# Approximate values from a learned model for materials that may not exist

## pyrite-type CuS2
ML-hybrid DFT (HSE06) results
formation energy: -0.21 eV atom⁻¹

## Mn21Ga2Ge17 (I4/mcm)
ML-DFT (r2SCAN) results
formation energy: -0.12 eV atom⁻¹

## YGa2Cu4 (I4/mmm)
ML-DFT (r2SCAN) results
formation energy: -0.30 eV atom⁻¹

## PuZnCu5Te3Se4 (Pm)
ML-DFT (r2SCAN) results
formation energy: -0.50 eV atom⁻¹

## Ba2Pd2Zn (C2/c)
ML-DFT (r2SCAN) results
formation energy: -0.54 eV atom⁻¹

## Rb3Na2AgF9 (C2/m)
ML-DFT (r2SCAN) results
formation energy: -2.39 eV atom⁻¹

## Li4Sc4Mn2FeO11 (P-1)
ML-r2SCAN+U results
formation energy: -2.85 eV atom⁻¹

## ScFe3Cu9 (C2/m)
ML-DFT (r2SCAN) results
formation energy: 0.01 eV atom⁻¹